Estimates, from a fitted model

# ML-estimated Poisson's ratio ν; ML-estimated Debye temperature [K]
Fe8Pd = 0.31, 396
La$_{2.2}$Ho$_{0.8}$NbO$_{7}$ = 0.27, 415
C9 N1 Ta8 Ti2 [Fm-3m] = 0.22, 596
Ba$_{0.92}$Ni$_{4}$Sb$_{3.8}$Sn$_{8.2}$ [Im-3] = 0.28, 261
O1 Zn2 = 0.35, 291
Bi0.04As0.96 = 0.24, 261
Sn7 Ta6 = 0.29, 256
O3 Sb1 Y1 [P6$_{3}$/mmc] = 0.30, 312
GdMnRh4 = 0.33, 289
Ni$_{4}$Sb$_{5.53}$Sn$_{6.47}$ = 0.29, 254
B2 Ni1 [P6/mmm] = 0.30, 726
Cu3Ru = 0.35, 341
Ba4 Ga12 Mn1 [Im-3m] = 0.22, 259
Al3 C1 = 0.23, 665
Co$_{2.3}$Mn$_{0.7}$Al = 0.27, 466
Sc$_{0.92}$Lu$_{0.08}$ = 0.27, 312
Ce2Zr2O7 = 0.29, 489
I1 K1 Ni1 O5 = 0.28, 301
Ca1 O11 P4 = 0.25, 453
Al1 N3 Zr4 = 0.24, 540
K0.94Li0.06F = 0.27, 331
Al1 Cu1 V1 = 0.26, 464
Sm2Ge2O7 = 0.31, 439
Cl11 Cs4 Pt2 Ru1 = 0.29, 132
Ca3 Ga3 N4 Sb1 = 0.26, 386
In5 Pd6 = 0.35, 242
Sr6Ta2O11 = 0.27, 390
F10 Rb4 Sn3 = 0.27, 192
Ho4 Ni10 Tl21 = 0.32, 184
Nb1 Ni2 = 0.34, 402
Ba1 Bi2 O7 Sc2 = 0.27, 350
TiSn = 0.28, 321